{"formula": "Fr4 Se4 Ti1", "sg": "I-42m", "xc": "ML-HSE06", "predicted VBM–CBM gap [eV]": 3.0}
{"formula": "double perovskite lanthanum magnesium titanate", "case": "N_O defect", "xc": "ML-DD-RSH-CAM", "remark": "further charges may be stable", "(-1/0) thermodynamic transition level above the valence band edge [eV]": 2.6}
{"formula": "Mg2 Ru1 Se8 Sr2 W2", "sg": "P1", "xc": "ML-r²SCAN+rVV10", "remark": "without LO-TO splitting", "top zone-centre optical mode [cm-1]": 330}
{"formula": "Fr1 O8 Sb1 V2", "sg": "I4mm", "xc": "ML-r2SCAN", "εs": 9}
{"formula": "Sr3GeO (100) (Pnma)/ThCu2P2 (0001) (P-3m1) interface", "xc": "ML-r²SCAN+rVV10 with HSE06 band edges", "valence band discontinuity ΔEv (positive if higher in Sr3GeO) [eV]": 0.5}
{"formula": "Br2 Cd1 F1 In1", "sg": "P21/m", "xc": "ML-r²SCAN+rVV10", "average electron effective mass [m₀]": 0.6}
{"formula": "In3Hf on top of a-Al2O3", "xc": "ML-r2SCAN", "remark": "a learned potential made the glass; this method failed a lab check", "EWF [eV]": 4.1}
{"formula": "amorphous Pb21Te43P36", "xc": "ML-r²SCAN with HSE06's shift", "remark": "a learned potential made the glass; this method failed a lab check", "predicted optical band gap (Tauc) [eV]": 0.7}
{"formula": "P2/c GdTaO4(010) on R3c LiTaO3(11-20)", "xc": "ML-r²SCAN+rVV10", "remark": "this method failed a lab check", "W_sep [J/m^2]": 2.1}
{"formula": "Pnma SrZrO3(010) on I41/amd ZrSiO4(100)", "xc": "ML-r²SCAN+rVV10", "remark": "this method failed a lab check", "W_sep [J/m^2]": 1.6}
{"formula": "Br1 H1 O1 Zn1", "sg": "Pbca", "xc": "ML-r2SCAN", "bulk elastic modulus [GPa]": 26}
{"formula": "junction between KTaO3 and Ba0.5Pb0.5SnO3 on a (001) Sr0.5Pb0.5HfO3 substrate", "xc": "an ML model of a dielectric-dependent hybrid+SOC", "remark": "this method failed a lab check", "valence band discontinuity ΔEv (positive if higher in KTaO3) [eV]": 0.1}
{"formula": "InSb", "sg": "F-43m", "case": "neutral Sb vacancy, Sb-rich", "xc": "ML-r²SCAN+rVV10", "defect formation enthalpy ΔHf [eV]": 2.7}
{"formula": "Fe3Ge on BAs(001)", "xc": "ML-r2SCAN", "areal energy density of the interface [J/m^2]": 2.1}
{"formula": "Al (110) contact to single-layer HfSe2", "xc": "ML-r²SCAN+rVV10", "unrelaxed W_sep [J/m^2]": 0.6}
{"formula": "Hf1 Na3 O5 W1", "sg": "C2/m", "case": "W_i defect, at the allowed chemical potentials that minimize its formation energy", "xc": "ML-r²SCAN with HSE06 band edges", "remark": "further charges may be stable", "formation energy with the Fermi level at midgap [eV]": 5.3}
{"formula": "Hf1 Pt1 S4", "sg": "P-3m1", "xc": "ML-HSE06", "predicted VBM–CBM gap [eV]": 1.5}
{"formula": "Al1 C4 Ti8", "sg": "I4/m", "xc": "ML-r2SCAN", "intraband plasma frequency [eV]": 2.6}
{"formula": "(2 1 0)-oriented N3 Sc1 Y2 surface", "sg": "Pnma", "xc": "ML-r2SCAN", "ionisation energy [eV]": 3.5}
{"formula": "amorphous SiO2–HfO2 dielectric stack incorporating a layer of Gd–La–O with cation fractions of 50% Gd and 50% La", "xc": "ML-r2SCAN", "remark": "a learned potential made the glass; this method failed a lab check; the HfO2 is largely crystalline", "ΔVt [V]": -0.56}
{"formula": "a-Al0.9Ba0.1O1.45 on single-layer MoTe2", "xc": "ML-r²SCAN with hybrid band edges", "remark": "a learned potential made the glass; this method failed a lab check", "conduction band offset (Al0.9Ba0.1O1.45 relative to MoTe2) [eV]": 1.9}
{"formula": "Imma SiB3(110) on Pnma LaGaO3(100)", "xc": "ML-r²SCAN+rVV10 with HSE06 band edges", "valence band discontinuity ΔEv (positive if higher in SiB3) [eV]": 3.1}
{"formula": "Co1 Cr1 O5 Sr2", "sg": "Ima2", "xc": "ML-r²SCAN+U", "remark": "without LO-TO splitting", "top zone-centre optical mode [cm-1]": 748}
{"formula": "MgO (100) (Fm-3m)/DyCl3 (010) (Cmcm) interface, lattice match 2", "xc": "ML-r²SCAN+rVV10", "remark": "this method failed a lab check", "W_sep [J/m^2]": 0.2}
{"formula": "bismuth indate", "sg": "R3c", "case": "paired Bi-on-In and In-on-Bi antisites, charge: 0", "xc": "ML-r²SCAN+U", "swap energy ΔE_swap for two nearby atoms [eV]": 1.4}
{"formula": "antimony telluroiodide", "sg": "Cm", "xc": "ML-r²SCAN and r²SCAN+rVV10", "high-frequency relative permittivity": 13}
{"formula": "Bi1 Ge1 K1 S4", "sg": "P21/c", "xc": "ML-r²SCAN+rVV10", "mh [m₀]": 1.8}
{"formula": "NiAl (110) (Pm-3m)/KTaO3 (110) (Pm-3m) Schottky contact", "xc": "ML-r²SCAN+rVV10 with HSE06 band edges", "remark": "this method failed a lab check", "n-type Schottky barrier height [eV]": -0.2}
{"formula": "VRh/diamond (111) interface", "xc": "ML-r2SCAN", "areal energy density of the interface [J/m^2]": 3.1}
{"formula": "F6 Fr2 Tl1 Yb1", "sg": "Fm-3m", "case": "paired Tl-on-Fr and Fr-on-Tl antisites, charge: 0", "xc": "ML-r2SCAN", "swap energy ΔE_swap for two nearby atoms [eV]": 1.1}
{"formula": "fcc palladium", "case": "single titanium impurity atom", "xc": "ML-r2SCAN", "impurity solution energy relative to its pure element [eV]": -3.2}
{"formula": "Bi1 P1 Sr2 Zn1", "sg": "P21/m", "case": "Li_Zn defect", "xc": "ML-HSE06", "remark": "further charges may be stable", "(-1/0) thermodynamic transition level above the valence band edge [eV]": 0.0}